Calculated results with some random noise added

- monoclinic HfO2 (P21/c), La on Hf's site next to Ta on Hf's site: approximate HSE06 hybrid DFT binding energy E$_{b}$ (positive = bound) for neutral pair from neutral constituents 3.89 eV
- 4H-SiC, platinum hopping between interstitial positions, neutral charge state: approximate r2SCAN meta-GGA migration energy for two-dimensional diffusion in the (0 0 1) plane 0.75 eV
- Si, Ga$_{Si}$–C$_{i}$ pair: approximate HSE06 hybrid DFT acceptor ionization energy (-1/0) 0.35 eV
- alpha-Al$_{2}$O$_{3}$ (R$\bar{3}$c), Ca$_{Al}$–N$_{O}$ pair: approximate HSE06 hybrid DFT (remark: Ca_Al–N_O(+5) may not be converged; N_O(+4) may not be converged) binding energy E$_{b}$ (positive = bound) for Fermi energy at the valence band edge 1.98 eV